Predictions of a model fitted to DFT for known or invented materials (not first-principles results):

amorphous SiO2/HfO2 with an oxide layer of 75% W and 25% In; ML-r2SCAN meta-GGA (remark: a learned potential made the glass; this method failed a lab check; the HfO2 is largely crystalline); threshold voltage shift ΔV$_{th}$ -0.209 V
bismuth rhodium sulfide Bi$_{3}$RhS$_{6}$ (P6$_{3}$22), neutral point defect V$_{\mathrm{Bi}}$, bismuth chemical potential at its upper limit; ML-r2SCAN meta-GGA; formation enthalpy 2.29 eV